Estimated by a model fitted to DFT

1. P63/mmc Dy(0001) on Pm-3n Nb3Sn(111): ML-predicted r2SCAN+rVV10 work of separation 3 J/m²
2. Pt3Sn (111)/TiSi2 (001) (C54 type): ML-predicted r2SCAN+rVV10 (remark: this method has passed no lab check, and failed one on pairs that react) work of separation 3.7 J/m²
3. BaMg2P2 (10-11) covered by HfSiS (001): ML-predicted r2SCAN+rVV10 (remark: this method failed a lab check: work of separation) work of separation 0.5 J/m²
4. Ba2ZrO4 (001) covered by MgSiAs2 (001): ML-predicted r2SCAN+rVV10 work of separation 1 J/m²